Learned estimates of DFT results (not simulated directly)

## amorphous Al76Ta18As6 oxide
an ML model of a learned potential results
density: 4.19 g cm⁻³

## amorphous S93La7 oxide
an ML model of a learned potential results
density: 3.07 g cm⁻³

## amorphous Se21Ga11Te68
an ML model of a learned potential results
density: 5.42 g cm⁻³

## SiO2-Sc2O3-Y2O3-Al2O3 glass (molar ratio 71.8:22.4:4.5:1.3)
an ML model of a learned potential results
density: 2.94 g cm⁻³